Values estimated by a neural network for known or invented materials (not simulated directly).

With ML-r2SCAN+rVV10 with HSE06 band edges, we obtain for monolayer MoSe2 on CoSi2(110) (remark: this method failed a lab check) an E$_{c}$ − E$_{F}$ at the interface of 0.68 eV.
Calculations on orthorhombic AgTl$_{2}$LiTe$_{2}$ (010) in No. 72 (from the bulk band edges) with ML-r2SCAN+rVV10 yield an ionisation energy of 4.22 eV.
With ML-r2SCAN+rVV10, we obtain for amorphous As7Se54Te39 (remark: a learned potential made the glass) a formation energy E$_{f}$ of 0.09 eV atom⁻¹.
With ML-HSE06+SOC, we obtain for the Al$_{0.9375}$Ga$_{0.0625}$As$_{0.5}$P$_{0.5}$/In$_{x}$Al$_{1-x}$P (x = 0.1875) heterojunction, strained to GaAs (001) (remark: this method failed a lab check) a barrier height for electrons going from Al$_{0.9375}$Ga$_{0.0625}$As$_{0.5}$P$_{0.5}$ to In$_{0.1875}$Al$_{0.8125}$P of -0.06 eV.
With ML-HSE06, we obtain for S on the Zn site in cubic ordered ZnTe$_{0.125}$S$_{0.875}$ in No. 216 (remark: further charges may be stable) an ε(+1/0) − E$_{v}$ of 0.33 eV.
Calculations on rhombohedral Cr$_{6}$BaTlO$_{12}$ in No. 148 with ML-r²SCAN yield a bulk modulus B$_{0}$ of 132 GPa.
Calculations on monoclinic NaSb (100) in No. 14 with ML-r2SCAN+rVV10 yield an ionisation energy of 3.50 eV.
With ML-r2SCAN+rVV10, we obtain for Cu2(BrO3)4·5H2O in C2/c an effective hole mass of 21.4 m₀.